Compound, Theory, Remark, Work of separation [J/m²]
CaF2(110) (fluorite type) with an Ir(111) overlayer, ML-r2SCAN+rVV10, this method failed a lab check, 0.56
Sc(0001) on Re-ended ReB2(0001) (rhenium diboride structure), ML-r2SCAN+rVV10, this method failed a lab check, 4.22
Y2O3(110) (bixbyite type) with an Al(001) overlayer, ML-r2SCAN+rVV10, this method failed a lab check, 1.26
LiCl(110) (rock salt type) with a CuPd(110) overlayer, ML-r2SCAN+rVV10, this method failed a lab check, 0.70
Li2O(110) (antifluorite type) with a W(110) overlayer, ML-r2SCAN+rVV10, this method failed a lab check, 1.53
Ca(111) on BaF2(111) (fluorite structure), ML-r2SCAN+rVV10, this method failed a lab check, 0.52
Hf-terminated HfB2(0001) (aluminium diboride type) with a TiN(001) overlayer, ML-r2SCAN+rVV10, this method failed a lab check, 2.90
MoB2(01−12) (rhombohedral MoB2 type) with a Fe(110) overlayer, ML-r2SCAN+rVV10, this method failed a lab check, 4.09
AlF3(11−20) (rhombohedral trifluoride type) with an Au(111) overlayer, ML-r2SCAN+rVV10, this method failed a lab check, 0.25
MoSi-terminated Mo5Si3(110) (W5Si3 type) with a Sb(0001) overlayer, ML-r2SCAN+rVV10, this method failed a lab check, 1.76
TaB(101) (CrB type) with a Pt(111) overlayer, ML-r2SCAN+rVV10, this method failed a lab check, 4.78
HfO2(111) (baddeleyite structure) with a Ce(001) overlayer, ML-r2SCAN+rVV10, this method failed a lab check, 1.68